ZrAs8O18 in #15 was studied in ML-r2SCAN, where its κ_L (avg., isotopically pure, 300 K, r2SCAN-BTE) equals 2.46 W m-1 K-1. Within ML-r2SCAN, La2Ra3O6 in #44 is found to have a κ_L (avg., isotopically pure, 300 K, r2SCAN-BTE) of 1.44 W m-1 K-1. Within ML-r2SCAN+rVV10, CdHgTeS in #2 is found to have a κ_L (avg., isotopically pure, 300 K, r2SCAN-BTE) of 0.56 W m-1 K-1. GaInS3 in #148 (at 300 K) was studied in ML-r2SCAN+rVV10, where its monoisotopic lattice thermal conductivity equals 3.16 W m-1 K-1. Within ML-r2SCAN+rVV10, Zr3LiK3S8 in #14 (at 300 K) is found to have a monoisotopic lattice thermal conductivity of 1.35 W m-1 K-1. Within ML-r2SCAN, GaO(OH) in Pmn21 is found to have a κ_L (avg., isotopically pure, 300 K, r2SCAN-BTE) of 13.3 W m-1 K-1. Within ML-r2SCAN, AuLi3Te2 in #72 (temperature: 300) is found to have a κ_L (avg., isotopically pure, 300 K, r2SCAN-BTE) of 1.34 W m-1 K-1. Cd4ZnMg2Te7 in #7 was studied in ML-r2SCAN+rVV10, where its κ_L (avg., isotopically pure, 300 K, r2SCAN-BTE) equals 3.5 W m-1 K-1.